* tetragonal Mg1 Sc2 W2 (space group I4/mmm): ML-r2SCAN states at the Fermi level 0.689 per eV per atom
* orthorhombic Ir1 O7 V3 (space group Cmcm): ML-r2SCAN states at the Fermi level 0.269 per eV per atom
* tetragonal Ba1 S2 Y1 (space group P4/mmm): ML-r2SCAN states at the Fermi level 0.327 per eV per atom
* rhombohedral Ce3 Sc1 Se8 Sr3 (space group R-3m): ML-r2SCAN+rVV10 states at the Fermi level 0.373 per eV per atom
* rhombohedral Lu8 S1 Sb3 Te4 (space group R-3m): ML-r2SCAN+rVV10 states at the Fermi level 0.367 per eV per atom
* tetragonal Al1 Pd17 Pt2 Sr1 Zn2 (space group P4/mmm): ML-r2SCAN states at the Fermi level 1.06 per eV per atom
* rhombohedral Bi1 La5 (space group R-3): ML-r2SCAN states at the Fermi level 1.17 per eV per atom
* orthorhombic Pu3 Si1 Zr2 (space group Fmmm): ML-r2SCAN states at the Fermi level 1.13 per eV per atom
* orthorhombic Bi1 In1 Sn14 (space group Amm2): ML-r2SCAN states at the Fermi level 0.423 per eV per atom
* Sn3GeS2 (space group Immm): ML-r2SCAN states at the Fermi level 0.274 per eV per atom
* trigonal C1 N1 Re3 (space group P3m1): ML-r2SCAN states at the Fermi level 0.277 per eV per atom
* monoclinic In1 La2 Sn1 (space group P2_1/m): ML-r2SCAN states at the Fermi level 0.524 per eV per atom
* monoclinic Pt4 Rh1 Sb4 Sr6 (space group P2_1/c): ML-r2SCAN states at the Fermi level 0.293 per eV per atom
* tetragonal Ga1 Mg1 Ti2 (space group P4/mmm): ML-r2SCAN states at the Fermi level 0.502 per eV per atom
* orthorhombic Au2 Ca3 Si3 (space group Cmcm): ML-r2SCAN states at the Fermi level 0.365 per eV per atom
* tetragonal Ag3 Pt1 Sc4 (space group P4/mmm): ML-r2SCAN states at the Fermi level 0.689 per eV per atom
* tetragonal Al2 Ba2 Ca1 In1 Pd10 (space group I-4m2): ML-r2SCAN states at the Fermi level 0.304 per eV per atom
* tetragonal Sb1 Sr1 Y2 (space group P4/mmm): ML-r2SCAN+rVV10 states at the Fermi level 0.604 per eV per atom
* Ba5Ga2 (space group Ibam): ML-r2SCAN states at the Fermi level 0.184 per eV per atom
* ScRhGaGe (space group C2/m): ML-r2SCAN states at the Fermi level 0.382 per eV per atom
* Y2InP (space group R-3m): ML-r2SCAN states at the Fermi level 0.472 per eV per atom
* orthorhombic Ga2 Mg2 Mn4 Zn10 Zr1 (space group Cmcm): ML-r2SCAN states at the Fermi level 0.364 per eV per atom
* Cu14ZnAu (space group Amm2): ML-r2SCAN states at the Fermi level 0.292 per eV per atom
* orthorhombic Mg2 Mn1 Pt1 (space group Cmcm): ML-r2SCAN states at the Fermi level 0.331 per eV per atom